- a-(SiO₂)₀.₅₂(HfO₂)₀.₄₈: ML-r²SCAN+rVV10 (remark: a learned potential made the glass) energy of formation -3.28 eV/atom
- a-Ga₂₆Se₆₁S₁₃: ML-r²SCAN+rVV10 (remark: a learned potential made the glass) energy of formation -0.34 eV/atom
- a-Si₆₉B₁₅C₇N₉ (at.%, density 2.537 g/cm³): ML-r²SCAN+rVV10 (remark: a learned potential made the glass) energy of formation 0.14 eV/atom
- a-(ZrO₂)₀.₆₇₄(Ga₂O₃)₀.₁₆₃(WO₃)₀.₀₈₁(SiO₂)₀.₀₈₁: ML-r²SCAN+rVV10 (remark: a learned potential made the glass) energy of formation -3.07 eV/atom